1. ZnTe/In₀.₀₆₂₅Al₀.₉₃₇₅As₀.₉₃₇₅Sb₀.₀₆₂₅ interface, pseudomorphic on GaSb(001): ML-HSE06 + spin-orbit coupling (remark: this method failed a lab check) conduction band lineup (In₀.₀₆₂₅Al₀.₉₃₇₅As₀.₉₃₇₅Sb₀.₀₆₂₅ measured from ZnTe) -0.64 eV
2. InP₀.₄₃₇₅Sb₀.₅₆₂₅/AlAs₀.₁₂₅Sb₀.₈₇₅ interface, pseudomorphic on AlSb(001): ML-HSE06 + spin-orbit coupling (remark: this method failed a lab check) conduction band lineup (AlAs₀.₁₂₅Sb₀.₈₇₅ measured from InP₀.₄₃₇₅Sb₀.₅₆₂₅) 0.86 eV
3. In₀.₁₂₅Al₀.₃₁₂₅Ga₀.₅₆₂₅Sb/Al₀.₆₈₇₅Ga₀.₃₁₂₅As₀.₂₅Sb₀.₇₅ interface, pseudomorphic on In₀.₇₅Ga₀.₂₅As(001): ML-HSE06 + spin-orbit coupling (remark: this method failed a lab check) conduction band lineup (Al₀.₆₈₇₅Ga₀.₃₁₂₅As₀.₂₅Sb₀.₇₅ measured from In₀.₁₂₅Al₀.₃₁₂₅Ga₀.₅₆₂₅Sb) 0.08 eV
4. Al₀.₁₂₅Ga₀.₈₇₅As/In₀.₅Ga₀.₅As₀.₃₁₂₅P₀.₆₈₇₅ interface, pseudomorphic on InAs₀.₀₆₂₅P₀.₉₃₇₅(110): ML-HSE06 + spin-orbit coupling (remark: this method failed a lab check) conduction band lineup (In₀.₅Ga₀.₅As₀.₃₁₂₅P₀.₆₈₇₅ measured from Al₀.₁₂₅Ga₀.₈₇₅As) 0.08 eV